Calculated results with some random noise added

4H-SiC (P63mc), vanadium (V, which isn't a vacancy) on Si's site next to interstitial F
functional: approximate DFT-HSE06
binding energy (positive if they attract) (vanadium_Si(+1) + F_i(-1) → vanadium_Si–F_i(0)): 1.25 eV

wurtzite GaN (P63mc), Fe on Ga's site next to Si on Ga's site
functional: approximate DFT-HSE06
binding energy (positive if they attract) (Fe_Ga(0) + Si_Ga(+1) → Fe_Ga–Si_Ga(+1)): 0.26 eV

bixbyite In2O3, defect pair of substitutional Zr on the In site and substitutional N on the O site
functional: approximate DFT-HSE06
remark: N_O–Zr_In(+3) has rearranged away from the named sites
binding energy (positive if they attract) (N_O(+2) + Zr_In(+1) → N_O–Zr_In(+3)): -0.8 eV

zinc-blende GaAs (F-43m), Be on Ga's site next to Zn on Ga's site
functional: approximate DFT-HSE06
binding energy (positive if they attract) (Be_Ga(-1) + Zn_Ga(-1) → Be_Ga–Zn_Ga(-2)): -0.33 eV

Ge, defect pair of substitutional Ga and substitutional As
functional: approximate DFT-HSE06
binding energy (positive if they attract) (As_Ge(+1) + Ga_Ge(-1) → As_Ge–Ga_Ge(0)): 0.23 eV

α-quartz GeO2 (P3121), Y on Ge's site next to Y on Ge's site
functional: approximate DFT-HSE06
remark: Y_Ge can rearrange into a lower defect
binding energy (positive if they attract) (Fermi level at mid-gap): 0.82 eV

h-BN (P63/mmc), defect pair of substitutional Mg on the B site and substitutional Al on the B site
functional: approximate DFT-HSE06
remark: Al_B–Mg_B(-1) is lower with its parts further apart; some electrons of Al_B(-2) may be the host's own
binding energy (positive if they attract) (Fermi level at the conduction band's bottom): 0.1 eV

rhombohedral LaAlO3 (R-3c), Mg on Al's site next to Si on Al's site
functional: approximate DFT-HSE06
binding energy (positive if they attract) (Fermi level at the valence band's top): 0.12 eV

hexagonal La2O3 (P-3m1), defect pair of the O self-interstitial and substitutional Si on the La site
functional: approximate DFT-HSE06
binding energy (positive if they attract) (Si_La(+1) + O_i(+1) → Si_La–O_i(+2)): 0.46 eV

sapphire (Al2O3), defect pair of substitutional Si on the Al site and substitutional N on the O site
functional: approximate DFT-HSE06
binding energy (positive if they attract) (N_O(-1) + Si_Al(+1) → N_O–Si_Al(0)): 1.08 eV

diamond cubic Si (Fd-3m), Ge on Si's site next to interstitial Ni
functional: approximate DFT-HSE06
remark: Ge_Si–Ni_i(0) is lower with its parts further apart
binding energy (positive if they attract) (between neutral defects): -0.2 eV

GaInO4Zn (P2/m), defect pair of substitutional Sn on the Ga site and antisite Ga on the Zn sublattice, long-range-ordered alloy
functional: approximate DFT-HSE06
binding energy (positive if they attract) (Ga_Zn(+1) + Sn_Ga(+1) → Ga_Zn–Sn_Ga(+2)): -0.4 eV

monoclinic HfO2 (P21/c), defect pair of substitutional Mg on the Hf site and substitutional In on the Hf site
functional: approximate DFT-HSE06
binding energy (positive if they attract) (In_Hf(-1) + Mg_Hf(0) → In_Hf–Mg_Hf(-1)): 0.71 eV

beta-Ga2O3 (C2/m), defect pair of substitutional Hf on the Ga site and substitutional C on the O site
functional: approximate DFT-HSE06
binding energy (positive if they attract) (Fermi level at mid-gap): -1.36 eV

low quartz (O2Si), defect pair of substitutional N on the O site and substitutional Al on the Si site
functional: approximate DFT-HSE06
binding energy (positive if they attract) (between neutral defects): 2.02 eV

diamond (C), Ge-vacancy complex
functional: approximate DFT-HSE06
binding energy (positive if they attract) (Fermi level at the valence band's top): 5.26 eV

zircon-type O4SiZr, defect pair of a H interstitial and a Si vacancy defect
functional: approximate DFT-HSE06
remark: the host may rearrange around v_Si–H_i(0); the host may rearrange around v_Si(-1); v_Si can rearrange into a lower defect
binding energy (positive if they attract) (v_Si(-1) + H_i(+1) → v_Si–H_i(0)): 2.42 eV

zinc-blende SiGe (F-43m), Ga on Si's site next to P on Ge's site, an ordered alloy
functional: approximate DFT-HSE06
binding energy (positive if they attract) (Fermi level at mid-gap): 0.53 eV

sinoite (N2OSi2), defect pair of an O vacancy defect and substitutional B on the Si site
functional: approximate DFT-HSE06
binding energy (positive if they attract) (between neutral defects): 2.72 eV

monoclinic O2Zr, defect pair of an O vacancy defect and substitutional Ta on the Zr site
functional: approximate DFT-HSE06
binding energy (positive if they attract) (Ta_Zr(0) + v_O(-1) + 2 e⁻ → Ta_Zr–v_O(-3)): 0.49 eV

molybdenite (MoS2) (P63/mmc), defect pair of substitutional N on the S site and substitutional N on the S site
functional: approximate DFT-HSE06
remark: N_S–N_S(-2) has its parts in two layers
binding energy (positive if they attract) (N_S(-1) + N_S(-1) → N_S–N_S(-2)): 0.05 eV

alpha-OSn (P4/nmm), defect pair of substitutional N on the O site and substitutional Ga on the Sn site
functional: approximate DFT-HSE06
binding energy (positive if they attract) (Ga_Sn(+1) + N_O(-1) → Ga_Sn–N_O(0)): 0.86 eV

beta-N4Si3, defect pair of substitutional C on the N site and substitutional C on the N site
functional: approximate DFT-HSE06
binding energy (positive if they attract) (Fermi level at the valence band's top): -0.2 eV